- monoclinic La4CoMoO8 (#12): ML-r2SCAN+U maximum local spin magnetic moment μ_spin within a sphere 2.28 μB
- tetragonal Zr12Ti5Ga9NiTe4 (#123): ML-r²SCAN maximum local spin magnetic moment μ_spin within a sphere 0.63 μB
- monoclinic Rb2PaMn2Ni2S8 (#12): ML-r²SCAN maximum local spin magnetic moment μ_spin within a sphere 3.87 μB
- KCrP2Se7 (C2): ML-r2SCAN+rVV10 maximum local spin magnetic moment μ_spin within a sphere 2.84 μB
- tetragonal Ir4MnAg3 (#123): ML-r²SCAN maximum local spin magnetic moment μ_spin within a sphere 3.46 μB
- tetragonal AlHf2Ir (#139): ML-r²SCAN maximum local spin magnetic moment μ_spin within a sphere 0.23 μB
- tetragonal Sc2FeInC (#123): ML-r²SCAN maximum local spin magnetic moment μ_spin within a sphere 2.21 μB
- orthorhombic ScTi2FeRh2Al3 (#38): ML-r²SCAN maximum local spin magnetic moment μ_spin within a sphere 1.81 μB
- orthorhombic NdTl4Mo2ClO9 (#55): ML-r²SCAN (remark: 4f moments left out) maximum local spin magnetic moment μ_spin within a sphere 0.56 μB
- tetragonal MnPd12B3 (#123): ML-r²SCAN maximum local spin magnetic moment μ_spin within a sphere 4.21 μB
- hexagonal RhIr2 (#189): ML-r²SCAN maximum local spin magnetic moment μ_spin within a sphere 0.32 μB
- monoclinic Pa3VCu2NiO12 (#12): ML-r2SCAN+U maximum local spin magnetic moment μ_spin within a sphere 1.69 μB
- orthorhombic V18InFe2Pd3 (#47): ML-r²SCAN maximum local spin magnetic moment μ_spin within a sphere 1.87 μB
- tetragonal Ir5S8 (#115): ML-r²SCAN maximum local spin magnetic moment μ_spin within a sphere 0.29 μB
- CsNiCrF6 (I4/m): ML-r2SCAN+U maximum local spin magnetic moment μ_spin within a sphere 2.31 μB
- trigonal Ga6Co2Sb (#156): ML-r²SCAN maximum local spin magnetic moment μ_spin within a sphere 0.64 μB
- orthorhombic LiLuMnO3 (#63): ML-r2SCAN+U maximum local spin magnetic moment μ_spin within a sphere 3.96 μB
- tetragonal TiCrGa2Pd12 (#123): ML-r²SCAN maximum local spin magnetic moment μ_spin within a sphere 3.37 μB
- orthorhombic LaZrCu (#63): ML-r²SCAN maximum local spin magnetic moment μ_spin within a sphere 0.12 μB
- hexagonal MnAu6Zn (#187): ML-r²SCAN maximum local spin magnetic moment μ_spin within a sphere 4.40 μB
- orthorhombic Ba4TiInMo2O10 (#42): ML-r2SCAN+U maximum local spin magnetic moment μ_spin within a sphere 1.49 μB
- MnBa2Zn (I4/mmm): ML-r²SCAN maximum local spin magnetic moment μ_spin within a sphere 3.97 μB
- monoclinic Ag2Cr2GeS6 (#12): ML-r²SCAN maximum local spin magnetic moment μ_spin within a sphere 2.67 μB
- monoclinic AgVMg2F8 (#12): ML-r2SCAN+U maximum local spin magnetic moment μ_spin within a sphere 1.53 μB
- TiV5Pd2 (P-4m2): ML-r²SCAN maximum local spin magnetic moment μ_spin within a sphere 1.00 μB
- tetragonal Mg30NiMnO32 (#123): ML-r2SCAN+U maximum local spin magnetic moment μ_spin within a sphere 4.14 μB
- Mg3Mn2Al6 (Pnma): ML-r²SCAN maximum local spin magnetic moment μ_spin within a sphere 2.95 μB
- MgZn2Ir5Rh4 (I-4): ML-r²SCAN maximum local spin magnetic moment μ_spin within a sphere 0.37 μB
- triclinic CeHg3P3 (#2): ML-r²SCAN maximum local spin magnetic moment μ_spin within a sphere 0.95 μB
- trigonal CaNb2FeGe2C12 (#156): ML-r²SCAN maximum local spin magnetic moment μ_spin within a sphere 1.13 μB
- GdRh3 (Pm-3m): ML-r²SCAN maximum local spin magnetic moment μ_spin within a sphere 7.02 μB
- orthorhombic La6Co2Zn (#71): ML-r²SCAN maximum local spin magnetic moment μ_spin within a sphere 0.89 μB